Surrogate-model predictions for real and hypothetical materials

formula & symmetry & case & theory & formation enthalpy [eV] \\
\hline
rhombohedral BiNi₂InO₆ & No. 146 & neutral V_O, at the O-rich extreme & ML-r2SCAN & 2.04 \\
monoclinic Ga₄In₂O₉ & No. 12 & neutral V_O, at the O-rich extreme & ML-HSE06 & 4.13 \\